Estimates from a network trained on simulations for known or invented materials (not first-principles results).

* Be$_8$TeSeO$_{14}$ (Pbcm): ML-HSE electronic permittivity 3.22